formula & functional & remark & VBO (first layer relative to the second layer) [eV] \\
\hline
interface of In$_{0.1875}$Al$_{0.1875}$Ga$_{0.625}$As$_{0.5}$Sb$_{0.5}$ with Hg$_{x}$Cd$_{1-x}$S (x = 0.3125), (001) orientation, at the in-plane lattice constant of InAs & ML-HSE06+SOC & this method failed a lab check & 1.20 \\
interface of Hg$_{x}$Mg$_{1-x}$Te (x = 0.5) with Cd$_{0.3125}$Mg$_{0.6875}$S$_{0.1875}$Te$_{0.8125}$, (001) orientation, at the in-plane lattice constant of CdTe & ML-HSE06+SOC & this method failed a lab check & 0.35 \\
interface of GaAs with In$_{x}$Al$_{1-x}$As (x = 0.6875), (001) orientation, at the in-plane lattice constant of InP & ML-HSE06+SOC & this method failed a lab check & 0.28 \\
CdO/InAs on GaSb(001) & ML-HSE06+SOC & this method failed a lab check & -0.53 \\